Every entry in this file is a machine-learned estimate of what the listed functional would return, not a calculated or measured result. Some random noise has been added.

The short answer is that the ML-estimated HSE06 pair stabilization energy (energy saved by combining two neutral defects into a neutral complex) for Cr at an interstitial site as a nearest neighbour of the Mn interstitial in MoS2 (P63/mmc) is 1.7 eV.
Here the pairwise binding energy for vanadium occupying one Si site and Na at a site normally held by Ge in adjacent positions in the SiGe, ordered as zinc blende (the real alloy is random) lattice (remark: all defects neutral) is given by ML-estimated HSE06 as about 2.6 eV.
The ML-estimated HSE06 functional places the cluster binding energy (isolated neutral vacancy and dopants minus the neutral cluster) for the vacancy-dopant cluster Be3TeV in silicon at 7.8 eV.
[ML-estimated r2SCAN+rVV10] The relaxed work of separation (impurity left on the energetically preferred surface) for a layer of Cu(001) on a substrate of valentinite-type Sb2O3(100) with 6.0e14 C atoms per square centimetre sandwiched between them (remark: this method failed a lab check: a work of adhesion's change between two substrates) is 0.4 J/m2.
For reference, the ML-estimated r2SCAN relaxed work of separation for the W(110)/B-ended aluminium diboride-type HfB2(0001) boundary decorated with 1/4 ML of N (remark: not checked against measurements) is 3.56 J/m².
Here the dopant segregation energy (best interface site relative to the semiconductor interior, negative if the interface is preferred) for the NiGa (CsCl type)/SiGe(110) interface with interstitial Nb (remark: an idealized interface) is given by ML-estimated r2SCAN as -1.9 eV.
The ML-estimated HSE06 prediction for the binding energy (separated minus paired, all defects neutral) of a complex of one Mn atom in place of a host La atom and one Hf atom in place of a host La atom at nearest-neighbour separation in La2O3 is 0.7 eV.
In ML-estimated r2SCAN+rVV10, the impurity-modified work of separation associated with the Al(111)-on-TiSi-ended Mn5Si3-type Ti5Si3(0001) interface carrying 4.2 atoms of N per square nanometre (remark: this method has passed no lab check, and failed one on pairs that react) is 2.5 J/m2.
The pair dissociation energy (energy needed to split the neutral pair into isolated neutral defects) obtained with ML-estimated HSE06 for the Br_O substitutional defect adjacent to H on the O sublattice in Ga2O3 (C2/m) is 0.9 eV.
Here the pair binding energy (energy of the isolated neutral defects minus that of the neutral pair) for H substituting for Si directly beside a single Mg atom replacing Si in SiGe, ordered as zinc blende (the real alloy is random) is given by ML-estimated HSE06 as 1.12 eV.
The short answer is that the ML-estimated HSE06 pairwise binding energy for Cr on the Si sublattice and the Ca-on-Si substitution side by side in Si (Fd-3m) (remark: all defects neutral) is 2.1 eV.
Applied to an interface between Pd2Ge and Si(111) containing the Au interstitial (remark: an idealized interface), ML-estimated r2SCAN gives the segregation energy (final minus initial energy as the dopant leaves the semiconductor interior for the best interface site) as -2.1 eV.
Question: For a substitutional Al atom at the Ta5Si3/Si(111) interface (remark: an idealized interface), what is the interfacial segregation energy in ML-estimated r2SCAN? Answer: -1.62 eV.
For the defect in germanium made by adding one B atom in an interstitial position to a single Mg2V defect, we find the ML-estimated HSE06 trapping energy (energy released when the neutral cluster binds one more neutral interstitial) to be about 2.9 eV.
According to ML-estimated HSE06, the complex binding energy (sum of the two neutral formation energies minus that of the neutral pair) for SiGe, ordered as zinc blende (the real alloy is random) containing the Ta_Si substitutional defect and the V_Si defect as nearest neighbours equals about 2.68 eV.
As for one S atom in an interstitial position at the interface that Si(111) forms with PtGe (remark: an idealized interface), the segregation energy (negative when the best interface site is more stable than a site inside the semiconductor) with ML-estimated r2SCAN comes out at about -1.8 eV.
The predicted relaxed separation work (lower of the values for leaving the impurity on the film or on the substrate) for an overlayer of Zr(0001) on AlF3(11-20) (rhombohedral trifluoride structure) with 0.55 ML of Mn at the buried interface (remark: this method failed a lab check: a work of adhesion's change between two substrates), using ML-estimated r2SCAN+rVV10, is 1.00 J/m2.
